Values estimated by a neural network for materials that may not exist (not simulated directly).

GaS2 (space group P-421m) | ML-DFT-HSE06 | atomic volume: 23.6 A^3/atom
WRa2O5 (space group P1) | ML-DFT-HSE06 | atomic volume: 18.4 A^3/atom
Y4As2Te3 (space group Immm) | ML-r2SCAN+rVV10 | atomic volume: 30.0 A^3/atom
LaO2 (space group Pna21) | ML-rev-vdW-DF2 | atomic volume: 15.3 A^3/atom
Rh2Al2BeThK2Se10 (space group C2/m) | ML-DFT-r2SCAN | atomic volume: 25.5 A^3/atom
C12H9Cl2CuAs3S (space group Cc) | ML-r2SCAN+rVV10 | atomic volume: 13.1 A^3/atom
Al14Sr2As7P (space group I4/mmm) | ML-DFT-r2SCAN | atomic volume: 21.3 A^3/atom
CuCSe4 (space group C2/m) | ML-r2SCAN+rVV10 | atomic volume: 20.7 A^3/atom
Nb3Tl2Cl9 (space group C2/m) | ML-r2SCAN+rVV10 | atomic volume: 25.3 A^3/atom
RhAsBr2 (space group C2/m) | ML-HSE06+D3 | atomic volume: 22.7 A^3/atom
Zn4AgPt3V2 (space group P-4m2) | ML-DFT-r2SCAN | atomic volume: 14.8 A^3/atom
ZnPtV6 (space group Pm-3) | ML-DFT-r2SCAN | atomic volume: 13.5 A^3/atom
Na3U2NpS6 (space group P-4) | ML-DFT-r2SCAN | atomic volume: 23.6 A^3/atom
GeRh3 (space group Pnma) | ML-DFT-r2SCAN | atomic volume: 13.8 A^3/atom
Ca5PtV12O36 (space group C2/m) | ML-DFT-r2SCAN | atomic volume: 13.3 A^3/atom
SnLi6Ge (space group P4/mmm) | ML-DFT-r2SCAN | atomic volume: 16.2 A^3/atom